Surrogate-model predictions

Task: estimate the estimated HSE06 hybrid DFT result for Cu on C's site next to Pt on C's site in 4H-SiC (P63mc).
Answer: pair binding energy (neutral pair from neutral constituents, isolated defects minus complex) 1.97 eV

Q: What does ML-predicted HSE06 hybrid DFT give for the N_i-Vac_Hf complex in baddeleyite-type HfO2 (remark: shallow levels aren't counted)?
A: The (2−/3−) level relative to the valence band maximum is 3.33 eV.

Q: What does ML-predicted r2SCAN meta-GGA give for Sn hopping between interstitial positions in Al2O3 (C2/m, No. 12) (θ-phase, q = +2)?
A: The migration barrier is 1.23 eV.